Rough figures, taken from calculations and perturbed at random

V_Hf–Si_Hf in monoclinic HfO₂ (#14) was studied in approximate HSE06 (remark: Si_Hf–v_Hf(-4) may not be converged; Si_Hf–v_Hf can rearrange into a lower defect), where its (3-/4-) defect level above the top of the valence band equals 2.56 eV.
Within approximate HSE06, Ti_Al–Mg_Al in α-Al₂O₃ is found to have a binding energy Eb (Mg_Al[-] + Ti_Al[+] -> (Mg_Al-Ti_Al)[0], positive if bound) of 0.84 eV.
V_Al–O_N in wurtzite AlN (#186) was studied in approximate HSE06, where its (+/0) defect level below the bottom of the conduction band equals 4.3 eV.
Within approximate HSE06, Hf_Si–Al_Si in low quartz (O₂Si) (remark: the host may rearrange around Al_Si–Hf_Si(+1)) is found to have a binding energy Eb (Al_Si[+] + Hf_Si[0] -> (Al_Si-Hf_Si)[+], positive if bound) of 0.19 eV.
Silicon-vacancy-assisted migration of silicon-site tellurium in 4H-CSi (#186) (charge state +1, unpaired electrons: 1) was studied in approximate r2SCAN, where its migration energy for two-dimensional diffusion in the (0 0 1) plane equals 5.56 eV.
V_O–Al_Y in cubic O₃Y₂ (#206) was studied in approximate HSE06, where its binding energy Eb (Al_Y[0] + V_O[+] -> (Al_Y-V_O)[+], positive if bound) equals 0.58 eV.